Rough figures, taken from calculations and perturbed at random.

For a substitutional Mg impurity (Ge or Si site) at the Si0.5Ge0.5-on-Si(111) interface (1.95×10¹⁴/cm²) (remark: the alloy is an ordered stand-in), approximate r2SCAN meta-GGA gives the segregation energy (from the interior of Si) as about -0.39 eV.
For substitutional Tl on Ge or Si sites at the Ge/Si(110) interface (1.59×10¹⁴/cm²), we find the approximate HSE06 hybrid DFT segregation energy (from the interior of Ge) to be about 0.07 eV.
Evaluating the segregation energy (from the interior of InP) for C incorporated on As or P sites at the In0.5Al0.5As/InP(001) heterojunction interface (1.43×10¹⁴/cm²) with approximate HSE06 hybrid DFT gives -0.3 eV.
The approximate r2SCAN meta-GGA functional places the segregation energy (from the interior of Ge) for the Cu interstitial at the interface between Si0.5Ge0.5 and the Ge(001) substrate (0.78×10¹⁴/cm²) (remark: another sort of site lies lower; the alloy is an ordered stand-in) at -0.37 eV.
Within approximate HSE06 hybrid DFT, the segregation energy (from the interior of Si) for a substitutional Sn impurity (Ge or Si site) at the Si0.75Ge0.25-on-Si(001) interface (1.69×10¹⁴/cm²) (remark: the alloy is an ordered stand-in) comes to -0.04 eV.
We report the approximate HSE06 hybrid DFT segregation energy (from the interior of Si) for the Li interstitial at the interface between GaP and the Si(001) substrate (1.69×10¹⁴/cm²) as about 0.04 eV.
When O_N at the In0.25Ga0.75N/GaN(0001) interface (0.95×10¹⁴/cm²) is treated with approximate r2SCAN meta-GGA, the segregation energy (from the interior of GaN) is -0.50 eV.
In approximate r2SCAN meta-GGA, the segregation energy (from the interior of Si) associated with a substitutional Ga impurity (Ge or Si site) at the Si0.5Ge0.5-on-Si(001) interface (1.69×10¹⁴/cm²) (remark: the alloy is an ordered stand-in) is about -0.3 eV.
Using approximate r2SCAN meta-GGA, we find that the segregation energy (from the interior of Si) for Tl in place of Ge or Si at the interface of Si0.5Ge0.5 on Si(110) (0.6×10¹⁴ per cm²) (remark: the alloy is an ordered stand-in) is -0.17 eV.
Approximate HSE06 hybrid DFT predicts the segregation energy (from the interior of In0.5Al0.5P) for Be substituting for Al, Ga or In at the In0.5Al0.5P/In0.5Ga0.5P(001) interface (1.55×10¹⁴/cm²) to be -0.17 eV.
System: Cu_i at the Al0.25Ga0.75N/GaN(0001) heterointerface (0.95×10¹⁴/cm²); functional: approximate r2SCAN meta-GGA; segregation energy (from the interior of Al0.25Ga0.75N): -0.09 eV.
This section concerns a substitutional N impurity (Ge or Si site) at the Si0.75Ge0.25-on-Si(001) interface (0.84×10¹⁴/cm²) (remark: another sort of site lies lower; the alloy is an ordered stand-in; a nearly equal site gives another shift), whose segregation energy (from the interior of Si0.75Ge0.25) in approximate r2SCAN meta-GGA is about 0.02 eV.
In the case of P_As at the In0.5Al0.5As/In0.5Ga0.5As(001) interface (1.44×10¹⁴/cm²), the segregation energy (from the interior of In0.5Al0.5As) from approximate HSE06 hybrid DFT is -0.03 eV.
Here the segregation energy (from the interior of Ge) for Br as an interstitial at the interface of GaAs on Ge(110) (1.46×10¹⁴ per cm²) (remark: another sort of site lies lower) is given by approximate r2SCAN meta-GGA as about -0.3 eV.
Within approximate r2SCAN meta-GGA, the segregation energy (from the interior of GaAs) for H as an interstitial at the interface of Al0.25Ga0.75As on GaAs(001) (1.56×10¹⁴ per cm²) comes to 0.0 eV.
For tin replacing germanium or silicon at the interface between the Ge layer and the Si0.25Ge0.75(001) substrate (0.79×10¹⁴/cm²) (remark: the alloy is an ordered stand-in), approximate r2SCAN meta-GGA gives the segregation energy (from the interior of Ge) as -0.05 eV.
The segregation energy (from the interior of In0.5Ga0.5As) obtained with approximate HSE06 hybrid DFT for Ge incorporated on Ga or In sites at the In0.5Ga0.5As/InP(001) heterojunction interface (1.43×10¹⁴/cm²) is about 0.08 eV.
